Estimated by a model fitted to DFT

Within ML-HSE06, a complex of N at a site normally held by O and the Si-on-Sn substitution at nearest-neighbour separation in rutile SnO2 in P42/mnm (remark: shallow levels aren't counted) is found to have a transition level above valence band (+3/+2) of 1.2 eV.
Within surrogate HSE06, I on O's site next to Ti on Hf's site in monoclinic HfO2 in P21/c (remark: shallow levels aren't counted) is found to have a thermodynamic charge transition level (+1/0) from the valence band of 3.51 eV.
The Mg_Si-Y_Si pair in α-quartz SiO2 was studied in surrogate HSE06 (remark: shallow levels aren't counted), where its ε(+1/0) measured down from the conduction band edge equals 6.84 eV.
Within surrogate HSE06, Ga occupying one Si site adjacent to interstitial Cu in zinc-blende SiGe (an ordered alloy) is found to have a complex binding energy for total charge 0 of 0.48 eV.